Estimates from a network trained on simulations for materials that may not exist.

- bilayer HfTeSe: ML-r²SCAN+rVV10 (remark: this method failed a lab check) work of separation 0.287 J/m²
- bilayer InGeTe3: ML-r²SCAN+rVV10 (remark: this method failed a lab check) work of separation 0.264 J/m²
- double-layer Ce2AsBr2: ML-r²SCAN+rVV10 (remark: this method failed a lab check) work of separation 0.217 J/m²
- bilayer GeS: ML-r²SCAN+rVV10 (remark: this method failed a lab check) work of separation 0.461 J/m²
- bilayer MgCd3Cl2(OH)6: ML-r²SCAN+rVV10 (remark: this method failed a lab check) work of separation 0.466 J/m²
- double-layer SrEr2O4: ML-r²SCAN+rVV10 (remark: this method failed a lab check) work of separation 0.409 J/m²
- double-layer MgCu3Cl2(OH)6: ML-r²SCAN+rVV10 (remark: this method failed a lab check) work of separation 0.740 J/m²
- double-layer TaMn2TeSe: ML-r²SCAN+rVV10 (remark: this method failed a lab check) work of separation 0.359 J/m²